Machine-learning estimates for materials that may not exist:

compound & space group & case & method & median free path (heat carriers) [nm] \\
\hline
LaAgOS & P4/nmm & at 300 K & ML-r2SCAN meta-GGA & 2.48 \\